Table 1. Selected properties of TcTh4 (Cm). ML-estimated formation enthalpy: -0.11 eV/atom
The standard ML-estimated average volume per atom of NpO2P2 is 15.09 Å³/atom.
For NpGe2: ML-estimated heat of formation ≈ -0.46 eV per atom